* Rb3Nb3AgRuCl16O15 [P312]: ML-r2SCAN+rVV10 estimated change in band gap per unit volumetric strain 0.40 eV
* BaMgCaWO6 [Cm]: ML-DFT (r2SCAN) estimated change in band gap per unit volumetric strain -1.42 eV
* GeBrF [P-3m1]: ML-r2SCAN+U+rVV10 estimated change in band gap per unit volumetric strain 1.33 eV
* KSe [P212121]: ML-r2SCAN+rVV10 estimated change in band gap per unit volumetric strain -0.15 eV
* Ca3NiON2 [P4/mmm]: ML-DFT (r2SCAN) estimated change in band gap per unit volumetric strain 1.35 eV
* Sb2O3 [P21/c]: ML-r2SCAN+rVV10 estimated change in band gap per unit volumetric strain 2.97 eV
* BaRaSmNbO6 [P21/c]: ML-DFT (r2SCAN) (remark: 4f levels left out) estimated change in band gap per unit volumetric strain -2.78 eV
* HfPbO4 [I-4m2]: ML-DFT (r2SCAN) estimated change in band gap per unit volumetric strain -5.72 eV
* Rb2GeSe4 [C2/m]: ML-r2SCAN+rVV10 estimated change in band gap per unit volumetric strain 1.17 eV
* C5H3ClCuN2O2 [Pc]: ML-r2SCAN+rVV10 estimated change in band gap per unit volumetric strain 0.33 eV
* Li2Se [Fm-3m]: ML-DFT (r2SCAN) estimated change in band gap per unit volumetric strain 0.25 eV
* SrInTeH [P4/nmm]: ML-DFT (r2SCAN) estimated change in band gap per unit volumetric strain 2.19 eV